Q: What does ML-r²SCAN+rVV10 with HSE06 band edges give for P6₃/mmc Ta₂AlC(0001) on top of Pnma GeSe(100) (remark: this method failed a lab check)?
A: The Schottky barrier height for electrons is 0.2 eV.

Task: estimate the ML-r²SCAN+rVV10 with HSE06 band edges result for P6₃/mmc ScTe(101̄0) on top of P6₃/mmc TlInS₂(0001) (remark: this method failed a lab check).
Answer: Schottky barrier height for electrons 0.1 eV

Q: What does ML-r²SCAN+rVV10 give for amorphous Al84Nb14Si2 oxide (remark: a learned potential made the glass)?
A: The mass density is 3.5 g cm⁻³.

Q: What does ML-r²SCAN with HSE06 band edges give for a silicon-on-lanthanum antisite (Si_{La}) in LaSiBO₅ (P3₁) (growth conditions giving the lowest defect formation energy) (remark: further charges may be stable)?
A: The defect formation enthalpy with the Fermi energy at midgap is 3.8 eV.